Surrogate-model predictions

AuSn(10-11) deposited on PdSi(101) was studied in ML-predicted r2SCAN+rVV10, where its interfacial work of separation equals 1.88 J/m².
Within ML-predicted r2SCAN+rVV10, P-4m2 InGaSb2(112) [zincblende (110)] on Fdd2 Ba3P4(100) is found to have an interfacial work of separation of 0.82 J/m².
Within ML-predicted r2SCAN+rVV10, Ta(110) deposited on BaSnF6(11-20) (remark: this method failed a lab check: work of separation) is found to have an interfacial work of separation of 2.6 J/m².
the Zn(0001)/cubic perovskite-structured KTaO3(110) interface was studied in ML-predicted r2SCAN+rVV10 (remark: this method failed a lab check: a work of adhesion's change between two substrates), where its interfacial work of separation equals 0.61 J/m².
Pm-3m RbCaF3(100) on Fm-3m K2S(110) was studied in ML-predicted r2SCAN+rVV10, where its interfacial work of separation equals 0.58 J/m².
P63/mmc Cr2AlC(0001) on Pm-3m Ni3Si(111) was studied in ML-predicted r2SCAN+rVV10, where its interfacial work of separation equals 5.19 J/m².
I4/mmm TiH2(112) on F-43m SiGe(110) was studied in ML-predicted r2SCAN+rVV10 (remark: this method failed a lab check: work of separation), where its interfacial work of separation equals 1.93 J/m².
Within ML-predicted r2SCAN+rVV10, Fd-3m NdMg2(110) on Cmcm ScGe(001) is found to have an interfacial work of separation of 1.86 J/m².
Within ML-predicted r2SCAN+rVV10, Ta2GaC(0001) deposited on HfTe5(010) is found to have an interfacial work of separation of 1.93 J/m².
Within ML-predicted r2SCAN+rVV10, the Ag(001)/SiC(11−20) (4H type) interface (remark: this method failed its lab check) is found to have an interfacial work of separation of 1.89 J/m².
SiC(111)B [F-43m] deposited on CdBr2(0001) was studied in ML-predicted r2SCAN+rVV10, where its interfacial work of separation equals 0.4 J/m².
CuTe(001) deposited on SrSi6N8(010) was studied in ML-predicted r2SCAN+rVV10 (remark: this method failed a lab check: work of separation), where its interfacial work of separation equals 0.28 J/m².
Pd3B(001) deposited on Rh2P(110) was studied in ML-predicted r2SCAN+rVV10, where its interfacial work of separation equals 3.11 J/m².
PdHg(101) deposited on Te(10-10) was studied in ML-predicted r2SCAN+rVV10 (remark: this method failed a lab check: work of separation), where its interfacial work of separation equals 0.97 J/m².
ZrNi3(10-10) deposited on ZnGeN2(100) was studied in ML-predicted r2SCAN+rVV10 (remark: this method failed a lab check: work of separation), where its interfacial work of separation equals 3.24 J/m².
Au(111) deposited on Gd3BiO3(001) was studied in ML-predicted r2SCAN+rVV10 (remark: this method failed a lab check: work of separation), where its interfacial work of separation equals 1.17 J/m².